A fitted model's guesses for possibly hypothetical materials (not calculations)

crystal	symmetry	functional	ΔEf [eV atom⁻¹]
Dy2IrVO6	P21/c	ML-r2SCAN+U	-2.86
Ge5TeS9	P-4	ML-r2SCAN meta-GGA	-0.33
Ca8ScPdAu	Pmma	ML-r2SCAN meta-GGA	-0.27
LiAgPuS3	P21/m	ML-r2SCAN meta-GGA	-1.31
Li2In2Rh2B	I4/mmm	ML-r2SCAN meta-GGA	-0.41
Sc2Mn12GaSn11	P-6m2	ML-r2SCAN meta-GGA	-0.16
Y2Cu2Pb	P4/mbm	ML-r2SCAN meta-GGA	-0.42
KNbWO6	Imma	ML-r2SCAN meta-GGA	-2.62